These calculated values have been blurred a little, so none is exact

The lutetium–magnesium complex (Lu_Hf–Mg_Hf) in monoclinic hafnium(IV) oxide was studied in approximate HSE06 (remark: the host may rearrange around Lu_Hf–Mg_Hf(-1)), where its transition level (−3/−1) above E_v equals 2.04 eV.